Within ML-r2SCAN+rVV10 with HSE06 band edges, the eulytine-type Bi₄Ge₃O₁₂ (110)/cubic Rb₂S (110) heterointerface is found to have a valence band offset ΔEv (positive if lower in the substrate) of -1.41 eV. the InP₀.₈₇₅As₀.₁₂₅–Al₀.₅In₀.₅As heterointerface, (001) orientation, at the in-plane lattice constant of GaAs was studied in ML-HSE06+SOC (remark: this method failed a lab check), where its valence band offset ΔEv (positive if lower in the second layer) equals -0.10 eV.